crystal; symmetry; functional; interband contribution to ε_2 at 2 eV
ordered VW0.75Mo0.25; Pmmm, orthorhombic; ML-r²SCAN; 24.5
Y2CuGe2; P4/mbm, tetragonal; ML-r²SCAN; 16.0
La2Ni4ZnAs3; P-4m2, tetragonal; ML-r²SCAN; 14.1
Mg5Ir6Cu; Immm; ML-r²SCAN; 7.6
Ga6Ge2BiRh5Au3; Cmcm; ML-r²SCAN; 18.2
LaPdCoIn; R3m, rhombohedral; ML-r²SCAN; 15.1
BaPd3Ge2; P6/mmm, hexagonal; ML-r²SCAN; 12.3
SrGe2Au2; Cmc21; ML-r²SCAN; 13.2